Estimates from a network trained on simulations for materials that may not exist:

formula & method & rigid work of separation [J m⁻²] \\
\hline
monolayer WSSe (Se side down) on TiC(100) & ML-r²SCAN+rVV10 & 0.42 \\
monolayer SnO on In(001) & ML-r²SCAN+rVV10 & 0.34 \\
Pt3Sn(111)/1L-antimonene & ML-r²SCAN+rVV10 & 1.66 \\
monolayer PtS2 on Cd(10-10) & ML-r²SCAN+rVV10 & 0.51 \\
TaC(100)/1L-PdSe2 & ML-r²SCAN+rVV10 & 1.49 \\
monolayer arsenene on Ru(10-10) & ML-r²SCAN+rVV10 & 3.56 \\
Ru(0001)/1L-Sb2Te3 & ML-r²SCAN+rVV10 & 1.99 \\
TiC(100)/1L-PtS2 & ML-r²SCAN+rVV10 & 0.69 \\
ZrSiS/1L-MoSe2 & ML-r²SCAN+rVV10 & 0.30 \\
Bi(01-12)/1L-ZrS3 & ML-r²SCAN+rVV10 & 0.33 \\
monolayer ZrSe2 on TaC(100) & ML-r²SCAN+rVV10 & 1.03 \\
Pb(100)/1L-Bi2Se3 & ML-r²SCAN+rVV10 & 0.41 \\
monolayer PbI2 on Nb(110) & ML-r²SCAN+rVV10 & 2.29 \\
RhTe2/1L-SnSe2 & ML-r²SCAN+rVV10 & 0.33 \\
Tl(10-10)/1L-BiOI & ML-r²SCAN+rVV10 & 0.32 \\
Cd(10-10)/1L-GeS & ML-r²SCAN+rVV10 & 0.50 \\
Co(0001)/1L-MoS2 & ML-r²SCAN+rVV10 & 1.32 \\
TiS2/1L-PtS2 & ML-r²SCAN+rVV10 & 0.26 \\
monolayer α-In2Se3 (tetrahedral In down) on TaN(110) & ML-r²SCAN+rVV10 & 4.72 \\
Rh(111)/1L-SnS2 & ML-r²SCAN+rVV10 & 3.16 \\
TaSe2/1L-ZrNCl & ML-r²SCAN+rVV10 & 0.23 \\
monolayer PdS2 on Rh(111) & ML-r²SCAN+rVV10 & 2.08 \\
Ir(100)/1L-ZrS3 & ML-r²SCAN+rVV10 & 3.20 \\
Ta2Se/1L-ZrS2 & ML-r²SCAN+rVV10 & 0.43 \\